Estimates, from a fitted model

Columns: ML-estimated band gap energy [eV]; ML-estimated thermal conductivity κ [W/(m K)]; ML-estimated point of fusion [K]
In4Zn2ZrS10: 2.07 1.52 1354
AlRb3As2 (space group P21/c, no. 14): 1.27 0.85 994
Na2.91H0.09AlO2: 3.23 2.62 1068
Si0.7Sn0.3I4 (space group Pa-3, no. 205): 2.17 0.465 438
Ca3MgNb2O9: 3.99 2.33 2157
La3Mg2RbO7: 5.24 1.94 1988
NbAgI2O8: 2.84 1.02 893
Os0.6Y0.4P2: 0.47 7.5 1780
Cs3Li8Te6: 3.10 1.37 1139
Al5BaRbO9: 5.93 2.45 2018
Rb2Pt0.02Pd0.98Br6: 1.55 0.68 709
AgAl0.1Ga0.9O2: 2.62 4.20 1557
BaZn1.98Cd0.02As2: 0.28 1.68 1532
K4BaSn3F12: 4.53 0.83 791
In2Mg2Se5: 2.11 2.22 1270
CsAl5Cd4Se12: 2.73 0.90 1283
In0.03Te0.55Pb0.97Se0.35S0.1 (space group Fm-3m, no. 225): 0.35 0.99 1159
Na0.95Cu0.05PrTiO4 (space group P4/nmm, no. 129): 3.44 1.84 1760
Si2Te2As2Se3 (space group R-3m): 1.18 0.93 791
GaAs0.97N0.03 (space group F-43m, no. 216): 1.24 16.3 1393
Ca3BCNBr2: 2.88 2.57 1355
AlYBa2S5: 3.49 1.00 1717
KYPt2O6: 1.77 5.5 1647
ordered Rb2.5Li0.5PtI6Br: 1.25 0.374 702